| Formula | Symmetry | Case | Method | Result |
|---|---|---|---|---|
| K2MgSiSe3S | Cm | - | ML-r2SCAN+rVV10 and r2SCAN | largest shear thickness coupling k2 3.3 % |
| BeZnTe₂ | No. 38 | - | ML-DFT-HSE06 | reflectance below the gap 0.202 |
| Y₂Ag₂Al₃ | No. 51 | - | ML-DFT-r2SCAN | absorption of a small sphere in water (400 to 700 nm) 16.0 μm²/μm³ |
| CaCr₂Se₃S | No. 1 | at 300 K | ML-DFT-r2SCAN | four phonon percent of heat carrying phonons scattering 6.5 |
| Ca₄OF₆ | No. 137 | - | ML-DFT-r2SCAN | vibrational free energy (1000 K) -272 meV/atom |
| ZrScTe₄P₄Pd₁₄ | No. 164 | - | ML-DFT-r2SCAN | hydrostatic bulk modulus 97 GPa |
| MgZr₃Ag₂Au₂ | No. 166 | - | ML-DFT-r2SCAN | states at the Fermi level 0.525 per eV per atom |
| Zr₁₀In₃Bi₃ | No. 189 | - | ML-DFT-r2SCAN | volume 23.4 Å³ per atom |